{"formula": "a-Al27La11.7Mg1.6O59.7", "xc": "ML-r2SCAN+rVV10", "remark": "a learned potential made the glass", "mean cation coordination number": 5.14}
{"formula": "amorphous Fe65Ga35 oxide", "xc": "ML-r2SCAN+rVV10", "remark": "a learned potential made the glass", "mean cation coordination number": 4.81}